A machine-learned model estimated all of the following values to approximate the stated functional; they are not calculations or measurements. Some random noise has been added.

Surrogate HSE06 puts the neutral complex binding energy for the 1NN complex of the Mn_i defect with one Fe atom in place of a host C atom in C at 5.2 eV.
The surrogate r2SCAN+rVV10 value of the relaxed adhesion energy (work per area to split the interface, minimized over which surface keeps the impurity) for a layer of La(111) on a substrate of VB(101) (CrB structure) with S at 5.9 atoms per nm² sandwiched between them (remark: this method has passed no lab check, and failed one on pairs that react) is about 2.1 J/m².
Estimated trapping energy (energy released when the neutral cluster binds one more neutral interstitial) for the defect in Si made by adding the Cl interstitial to a dopant-vacancy complex of composition SeV (surrogate HSE06): 4.1 eV.
In the surrogate r2SCAN+rVV10 description of Y(0001) on Mo-ended Mo2B(001) (CuAl2 structure) with O at a dose of 1.1e15 cm^-2 trapped beneath the film (remark: this method has passed no lab check, and failed one on pairs that react), the relaxed separation work is 1.49 J/m².
With the surrogate r2SCAN+rVV10 functional, the relaxed work of separation (cost per unit area of detaching the film, with the impurity on the more favourable face) for the interface between In(101) and fluorite-type BaF2(111) containing S impurities at 1.1e15 cm⁻² (remark: this method failed a lab check: a work of adhesion's change between two substrates) works out to about 0.3 J/m2.
The table lists the surrogate r2SCAN+rVV10 relaxed adhesion energy (work per area to split the interface, minimized over which surface keeps the impurity) for the Os(0001)-on-Nb2O5(110) (B-type pentoxide structure) interface carrying 1.1e15 atoms/cm² of F (remark: this method failed a lab check: a work of adhesion's change between two substrates) as about 1.3 J/m².
Q: What is the surrogate HSE06 full dissociation energy (cost of separating the cluster into a vacancy and individual dopants, all neutral) for a vacant site bordered by two Ga and two As in substitutional positions in Si (Fd-3m)? A: 6.3 eV.
For a system consisting of an extra Fe atom between lattice sites added to a monovacancy with two Mg substituted in its first shell in Si (Fd-3m), the surrogate HSE06 neutral-interstitial binding energy is 1.8 eV.
The surrogate r2SCAN data give the segregation energy for a single Bi atom replacing Ge sitting between the Ti2Ga3 film and the Ge(111) surface (remark: an idealized interface) as about -0.9 eV.
Surrogate r2SCAN+rVV10 predicts the relaxed work of adhesion for La(111) on anti-rutile-type Ti2N(101) with S at a coverage of 1.33 ML between them (remark: this method has passed no lab check, and failed one on pairs that react) to be 1.87 J/m².
The segregation energy per atom (most stable interface position minus a position inside the semiconductor) obtained with surrogate r2SCAN for an interstitial Sc atom at the boundary between Si(111) and a film of Y (remark: an idealized interface) is -0.5 eV.
Surrogate r2SCAN | Mo-ended CuAl2-type Mo2B(001) covered first with 1.1e15 atoms/cm² of Mg and then with Mo(110) (remark: not checked against measurements) | interfacial work of separation (both surfaces relaxed, impurity retained by the one that binds it more strongly) | 2.72 J/m²
For Se on a host lattice site in the interfacial region of Rh/Si(001) (remark: an idealized interface), the minimum segregation energy (interface minus semiconductor interior, at the most favourable site) expected from surrogate r2SCAN is -1.4 eV.
With surrogate r2SCAN, the segregation energy (best interface site versus semiconductor bulk, negative values favour pile-up) for a single Te atom replacing Si at an interface site in the V3Ge/Si(110) stack (remark: an idealized interface) is about -1.8 eV.
For the NiAl(110)-on-N-ended TaN(11-21) (ε-TaN structure) interface carrying Zr at a dose of 7.1e14 cm^-2 (remark: this method has passed no lab check, and failed one on pairs that react), the interfacial work of separation (both surfaces relaxed, impurity retained by the one that binds it more strongly) expected from surrogate r2SCAN+rVV10 is 2.58 J/m2.
What does surrogate HSE06 give for the pairwise binding energy of Te substituting for O next to C occupying one O site in quartz-type GeO2 (remark: all defects neutral)? about 1.77 eV.
Surrogate r2SCAN+rVV10 puts the impurity-modified work of separation for the interface between In(101) and LiF(110) (rock salt structure) containing 3.0 atoms of F per square nanometre (remark: this method failed a lab check: a work of adhesion's change between two substrates) at 0.8 J/m2.
The segregation energy (best interface site versus semiconductor bulk, negative values favour pile-up) for Ru at an interstitial site at the Si(110) face beneath a layer of Ni2Ga3 (remark: an idealized interface), according to surrogate r2SCAN, is -1.68 eV.
